Surrogate-model predictions for known or invented materials (not simulated directly).

We ran ML-r2SCAN+rVV10 with HSE06 band edges on Mo (110)/KBr (110) and found that its Schottky barrier height for electrons is 1.5 eV.

When the (10-11) facet of Ir5Sn3O (space group P6_3/mcm, No. 193) is calculated with ML-r2SCAN meta-GGA, the surface energy per unit area is 1.2 J/m^2.

When melt-quenched amorphous silicon-selenium-sulfur (38 at.% Si, 17 at.% Se and 45 at.% S) is calculated with ML-r2SCAN+rVV10 (remark: a learned potential made the glass), the material density is 2.3 g cm⁻³.

We ran ML-r2SCAN+rVV10 with HSE06 band edges on monolayer PtSe2 in contact with Ru (10-10) (remark: this method failed a lab check) and found that its Schottky barrier height for electrons is 1.3 eV.